Here, the potassium sodium plutonium chloride K2NaPuCl6 has an ML-estimated energy of formation of -2.35 eV/atom.
// O8U2Zr: ML-estimated energy of formation is -3.32 eV/atom